Output of a DFT surrogate for materials that may not exist (not simulated directly).

BaSc₂ZnO₅ (barium scandium zinc oxide) (space group Pnma), (011) face by ML-r2SCAN meta-GGA -> adsorption energy of F by r2SCAN 0.00 eV